These notes report only estimates from a machine-learned model of what the named methods would give, not calculations or measurements. Some random noise has been added.

We report the estimated HSE06 E_bind (energy released on pairing) for neutral defects for the F_Si–Sc_Si complex in Si-I as 3.7 eV.
For the segregation energy (final minus initial energy as the dopant leaves the semiconductor interior for the best interface site) for arsenic on a host lattice site at the boundary between Ge (111) and a film of Gd3Si5 (remark: an idealized interface), the estimated r²SCAN value is -1.36 eV.
With exchange and correlation described by estimated HSE06, the total complex binding energy (summed formation energies of the neutral constituents minus that of the neutral cluster) for a cluster of one Mg and three Bi substituted next to a vacancy in diamond-cubic Ge is 6.3 eV.
The estimated r²SCAN best-site segregation energy for zirconium at an interstitial site at an interface site in the amorphous Al0.9Mg0.1O1.45/SiGe (001) stack (remark: an idealized interface; a learned potential made the glass) is -3.3 eV.
The binding energy Eb for neutral defects (isolated defects minus complex) that estimated HSE06 assigns to the Sn_Si-Vac_Si associate in zinc-blende SiGe (ordered alloy) is about 0.50 eV.
[estimated r²SCAN] The dopant segregation energy (best interface site relative to the semiconductor interior, negative if the interface is preferred) for bismuth at a site normally held by Si at the buried interface of amorphous Ta0.9Nb0.1O2.5-covered Si (001) (remark: an idealized interface; a learned potential made the glass) is about -0.6 eV.
Note that the estimated HSE06 total binding energy (fully separated minus clustered, neutral charge states throughout) for the NGeV complex in silicon-I is 2.8 eV.
What does estimated HSE06 give for the binding energy (positive if they attract) (between neutral defects) of B on In's site next to Se on O's site in bixbyite In2O3 (Ia-3)? 1.1 eV.
Next is the TiN (001)/N-terminated tungsten carbide-structured TaN (10-12) junction incorporating 2.3e14 manganese atoms per square centimetre (remark: not checked against measurements), where estimated r²SCAN puts the work of separation (relaxed separated slabs minus the joined interface, per unit area, with the impurity on its preferred side) at about 0.70 J m⁻².
With the estimated HSE06 functional, the binding energy (cost of moving the two defects far apart, all species neutral) for the nearest-neighbour configuration of a single silicon atom replacing Mo and the arsenic-on-Se substitution in 1L-MoSe2 works out to about 0.7 eV.
For the (Sᵢ–Niᵢ) defect complex in rutile germanium oxide, the association energy (positive if bound) for neutral pair from neutral constituents expected from estimated HSE06 is about 3.0 eV.
The predicted interface segregation energy (lowest-energy interface site minus semiconductor bulk site) for the Nb_i defect at the SiGe (001) face beneath a layer of HfSi2 (remark: an idealized interface), using estimated r²SCAN, is about -3.0 eV.
Result for the defect in Si made by adding an extra niobium atom between lattice sites to the vacancy-dopant cluster As3V (remark: all defects neutral), estimated HSE06 level, interstitial trapping energy: 2.2 eV.
